Crystal	Space group	Case	Functional	Migration energy [eV]
Al4Ge2BAs5	P-43m, No. 215	Al_i migration, ion charge: 3, path: the easiest	ML-HSE06 on a learned potential's paths	0.96
GaIn3Sb4	I-42m, No. 121	In_i migration, ion charge: 3, path: the easiest	ML-r2SCAN+rVV10 on a learned potential's paths	0.72
BNbO4	C2/m	O migration by the vacancy mechanism, charge: -2, path: the easiest	ML-HSE06 on a learned potential's paths	0.94
C7H2AgI3O2	P21/c	O migration by the vacancy mechanism, charge: -2, path: the easiest	ML-HSE06 on a learned potential's paths	0.93
Rh7Pd7SnAl7Ca7	I4/mmm, No. 139	calcium vacancy diffusion, path: the easiest	ML-r2SCAN on a learned potential's paths	0.86
Si (silicon)	Im-3m, No. 229	silicon vacancy diffusion, path: the easiest	ML-r2SCAN on a learned potential's paths	0.23
PtCu3	Cmcm, No. 63	Cu_i migration, path: the easiest	ML-r2SCAN on a learned potential's paths	0.16
PaLi4Se4	P42/mnm, No. 136	selenium vacancy diffusion, ion charge: -2, path: the easiest	ML-r2SCAN+rVV10 on a learned potential's paths	1.17
CuGa2O4 (copper(II) gallate)	Fd-3m, No. 227	copper vacancy diffusion, ion charge: 2, path: the easiest	ML-r2SCAN on a learned potential's paths	0.70
LaNbO4 (lanthanum niobate)	C2/c, No. 15	lanthanum vacancy diffusion, ion charge: 3, path: the easiest	ML-r2SCAN on a learned potential's paths	2.48
Al2LaSi2	P-3m1, No. 164	Al_i migration, path: the easiest	ML-r2SCAN on a learned potential's paths	0.71
ZnMg3Se4	P-43m, No. 215	Se_i migration, path: the easiest	ML-r2SCAN+rVV10 on a learned potential's paths	0.44
KGeAsTe3	P21/m, No. 11	tellurium vacancy diffusion, ion charge: 3, path: the easiest	ML-HSE06 on a learned potential's paths	0.68
C26H32N2O2	P1	N migration by the vacancy mechanism, charge: 2, path: the easiest	ML-HSE06 on a learned potential's paths	1.29
Zr3La4O12	P-1, No. 2	oxygen vacancy diffusion, ion charge: -2, path: the easiest	ML-r2SCAN on a learned potential's paths	0.76
OsAl15Mg8O32	R-3m, No. 166	osmium vacancy diffusion, ion charge: 2, path: the easiest	ML-HSE06 on a learned potential's paths	2.77
ScB4	P4/mbm, No. 127	boron vacancy diffusion, path: the easiest	ML-r2SCAN on a learned potential's paths	0.65
ScCuBaTe2Se	Cmcm, No. 63	copper vacancy diffusion, ion charge: 1, path: the easiest	ML-HSE06 on a learned potential's paths	1.06
YTaO4	P2/c	O migration by the vacancy mechanism, charge: -2, path: the easiest	ML-r2SCAN on a learned potential's paths	0.96
Tm2SrO4	P21, No. 4	Sr_i migration, ion charge: 2, path: the easiest	ML-HSE06 on a learned potential's paths	0.88
gadolinium zirconate pyrochlore	-	gadolinium vacancy diffusion, ion charge: 3, path: the easiest	ML-r2SCAN on a learned potential's paths	2.72
Al3Ga9O17	R3m, No. 160	oxygen vacancy diffusion, ion charge: -2, path: the easiest	ML-r2SCAN on a learned potential's paths	1.31
FeSO4·H2O	C2/c, No. 15	O_i migration, path: the easiest	ML-r2SCAN+U on a learned potential's paths	0.46
GaAsO4 (gallium orthoarsenate)	Cmcm, No. 63	gallium vacancy diffusion, ion charge: 2, path: the easiest	ML-r2SCAN on a learned potential's paths	1.61